ordered Cd0.2Zn0.8S in P3m1, no. 156; ML-r2SCAN+rVV10; electron effective mass: 0.212 m_e
YSbSe3 in R-3; ML-r2SCAN+rVV10; electron effective mass: 0.58 m_e
CaSbSF3 in C2/m, no. 12; ML-r2SCAN; electron effective mass: 0.54 m_e
CuCa14NiO16 in P4/mmm, no. 123; ML-r2SCAN+U; electron effective mass: 6.6 m_e
K2MgGa2CuF12 in P1; ML-r2SCAN; electron effective mass: 27.4 m_e
Rb4NaVWO4F8 in Cm, no. 8; ML-r2SCAN+rVV10; electron effective mass: 17.9 m_e
Si18H16N2O2S2 in P-1; ML-r2SCAN+rVV10; electron effective mass: 1.43 m_e
Cs4LiHO2F2 in P1, no. 1; ML-r2SCAN+rVV10; electron effective mass: 0.54 m_e
MnScInBr6 in P312, no. 149; ML-r2SCAN+U+rVV10; electron effective mass: 4.0 m_e
C12H16Br2O6S2 in P21/c; ML-r2SCAN+rVV10; electron effective mass: 4.7 m_e
Mg14TiVO16 in P4/mmm, no. 123; ML-r2SCAN; electron effective mass: 0.39 m_e
mullite-type Al5O6(BO3); ML-r2SCAN; electron effective mass: 0.49 m_e
K2CoF5 in Pmmm; ML-r2SCAN+U; electron effective mass: 29 m_e
SrPb3Se4 in I4/mmm, no. 139; ML-r2SCAN; electron effective mass: 0.173 m_e
Y4Ag4I3Br9F4 in P2_1/m, no. 11; ML-r2SCAN; electron effective mass: 0.60 m_e
InOI in Pmmn; ML-r2SCAN+rVV10; electron effective mass: 0.275 m_e